Estimates for ideal, clean interfaces

ScSi (010) on Si (111) / ML-estimated r2SCAN+rVV10 (remark: this method failed a lab check: work of separation) / work of interfacial separation 2.27 J/m2
Au (100) on TeO₃ (11-20) / ML-estimated r2SCAN+rVV10 (remark: this method failed a lab check: work of separation) / work of interfacial separation 1.57 J/m2
TaO₂ (110) on Ru (0001) / ML-estimated r2SCAN+rVV10 / work of interfacial separation 2.15 J/m2
monoclinic Al₂O₃ (100) on AlInAs₂ (001) [zincblende (100)] / ML-estimated r2SCAN+rVV10 / work of interfacial separation 0.5 J/m2
Ag (110) on Ge₂Sb₂Te₅ (0001) / ML-estimated r2SCAN+rVV10 (remark: this method failed a lab check: work of separation) / work of interfacial separation 0.88 J/m2
LaGaO₃ (010) with a Fe (110) overlayer / ML-estimated r2SCAN+rVV10 (remark: this method failed a lab check: a work of adhesion's change between two substrates) / work of separation (WoS) 2.29 J/m2
ZrGe (010) on BaI₂ (100) / ML-estimated r2SCAN+rVV10 (remark: this method failed a lab check: work of separation) / work of interfacial separation 0.65 J/m2
Al (100) on ZrRu (111) / ML-estimated r2SCAN+rVV10 / work of interfacial separation 4.36 J/m2